Estimates, from a fitted model

For each compound: ML-estimated second-order elastic constant C33 [GPa]; ML-estimated bulk modulus K [GPa]; ML-estimated mean atomic volume [Å³/atom]; ML-estimated isotropic shear modulus [GPa]; ML-estimated Young's modulus [GPa]
Si0.66Sn0.34O2: 221, 97, 12.2, 65, 160
VErS4: 109, 60, 22, 23.3, 60
F2 (P6_3/mmc): 10.6, 3.87, 15.1, 3.49, 9
ZrGe0.55Si0.45O4: 419, 234, 10.8, 96, 260
Co0.08Hg0.92Cl: 54, 25.4, 27, 8.4, 23
MnRu2La2: 139, 76, 22, 25.2, 69
CrPd: 240, 159, 14.2, 79, 210
YCo2B2C: 284, 192, 10.9, 81, 210